Approximate values: calculated results with some random noise added.

For 1L-PtSeS/1L-ZrS₂, the band offset CBM(PtSeS) − CBM(ZrS₂) at the approximate r2SCAN+rVV10 with HSE06 band edges level of theory is 0.25 eV.
Here the ΔE relative to the closest pair (lowest found, q = -4, d = 4.54 Å) for Mg on Hf's site next to Sr on Hf's site in monoclinic HfO2 (P21/c) (remark: Mg_Hf–Sr_Hf(-4) may not be converged) is given by approximate r2SCAN as -0.25 eV.
Approximate r2SCAN+rVV10 separation work for RuAl(110) on a CrB-structured VB(111) substrate: about 4.56 J/m².
Within approximate r2SCAN, the free energy of grain boundary segregation for F in the Mo matrix (T = 600 K) comes to about -3.42 eV.
Within approximate HSE06, the pair binding energy for neutral defects (positive means attraction) for a defect pair of Ca substituting for Zr and Nb substituting for Zr in monoclinic zirconium(IV) oxide (#14) (remark: the host may rearrange around Ca_Zr(0)) comes to 2.4 eV.
The pair binding energy for (Mg_Al–Mg_Al)• from Mg_Al× + Mg_Al• (positive means attraction) for a defect pair of Mg substituting for Al and Mg substituting for Al in θ-aluminum(III) oxide (#12), according to approximate PBE0, is about 0.44 eV.
Approximate r2SCAN+rVV10 with HSE06 band edges band offset CBM(BN) − CBM(LaOBr) for BN on LaOBr: about 1.40 eV.
The approximate HSE06 value of the trap depth Ec − Et (3+/+) for a defect pair of As substituting for N and a vacancy on the N sublattice in alpha-gallium mononitride is 2.85 eV.
Result for a CoPd electrode on a-Al₂O₃ (remark: a learned potential made the glass), approximate r2SCAN level, unrelaxed Wad: 1.40 J/m².
Method: approximate r2SCAN with HSE06 band edges; property: electron barrier height; structure: InAlAs₂(001) contacted by ZrAg (remark: this method failed its lab check); value: about 0.16 eV.
Going by approximate r2SCAN+rVV10 with HSE06 band edges, the electron barrier height for TiAlN₂(001) (P4/mmm) [rock salt (100)]/As₂S₃(010) (P2₁/c) (remark: this method failed a lab check: a barrier's change between two metals on one substrate) should be 1.27 eV.
For reference, the approximate r2SCAN with hybrid band edges conduction band offset (Ta₀.₉Y₀.₁O₂.₄ minus GaN) for amorphous Ta0.9Y0.1O2.4 on GaN (remark: a learned potential made the glass; this method failed a lab check: barrier for electrons) is 1.3 eV.
The table lists the approximate r2SCAN+rVV10 ideal work of separation (W_sep) for the CuAlO₂(011̄2) (R3̄m)/CdS(101̄0) (P6₃mc) interface as about 0.30 J/m².
